Learned estimates of DFT results for real and hypothetical materials:

Task: estimate the ML-r2SCAN meta-GGA result for a neutral vacant phosphorus site (VP) in Al8As7P (F-43m) (phosphorus chemical potential at its upper limit).
Answer: formation energy 4.76 eV

Q: What does an ML model of a learned potential give for amorphous Si43La36Ta21 oxynitride with 37% N?
A: The density is 5.54 g/cm³.

Q: What does ML-r²SCAN with HSE06 band edges give for Li on N's site in Ca2MgN2 (P21/c) (in the growth that favours it most) (remark: further charges may be stable)?
A: The formation energy with Fermi level in mid gap is 1.79 eV.

Task: estimate the ML-r²SCAN+rVV10 result for the monolayer HfS2/Ta(110) interface.
Answer: unrelaxed work of separation 2.54 J/m²

Q: What does ML-r2SCAN meta-GGA give for the (010) surface of AgHf2O8Te (Cmmm) (from the bulk band edges)?
A: The ionization potential is 7.10 eV.

Q: What does ML-r²SCAN+rVV10 give for amorphous Si48B46Al6 oxynitride with 25% N (remark: a learned potential made the glass)?
A: The formation energy is -2.27 eV/atom.

Q: What does ML-r²SCAN with HSE06 band edges give for nickel on the copper site (NiCu) in CuDy3GeSe7 (P63) (remark: further charges may be stable; 4f levels left out)?
A: The transition level above valence band (0/-1) is 1.71 eV.

Q: What does ML-r2SCAN meta-GGA give for C8CrTi7 (Fm-3m)?
A: The estimated band gap is 0.00 eV.

Task: estimate the ML-r²SCAN+rVV10 with HSE06 band edges result for nitrogen on the tellurium site (NTe) in Ag2In2STe3 (C2) (at the chemical potential limit most favorable to the defect) (remark: further charges may be stable).
Answer: formation energy with Fermi level in mid gap 3.35 eV

Task: estimate the ML-r2SCAN meta-GGA result for Co3Cu10Rh5Ta18 (P3m1).
Answer: bulk modulus 213 GPa

Q: What does ML-HSE06 with spin-orbit coupling give for Ca3Cu2Bi2 (Cmmm)?
A: The estimated band gap is 0.00 eV.

Task: estimate the ML-r2SCAN meta-GGA result for crystalline Mo3AlC4 deposited on a-HfO2 (remark: a learned potential made the glass; this method failed a lab check).
Answer: effective work function 4.03 eV

Q: What does ML-r²SCAN+rVV10 with HSE06 band edges give for I4/mmm TaNi2(110) on Ibam Ba2ZnAs2(010) (remark: this method failed a lab check)?
A: The electron barrier is 0.20 eV.

Task: estimate the ML-r2SCAN meta-GGA result for a neutral vacant aluminum site (VAl) in Al8Ru5 (R3m) (aluminum chemical potential at its upper limit).
Answer: formation energy 2.14 eV

Task: estimate the ML-DD-RSH-CAM result for a vacant sulfur site (VS) in Cu2HgS4Ti (Pmn21) (remark: further charges may be stable).
Answer: transition level above valence band (0/-1) 1.67 eV

Task: estimate the ML-r2SCAN meta-GGA result for Fe–Co–B metallic glass (43 at.% Fe, 25 at.% Co and 32 at.% B) (remark: a learned potential made the glass).
Answer: formation energy -0.03 eV/atom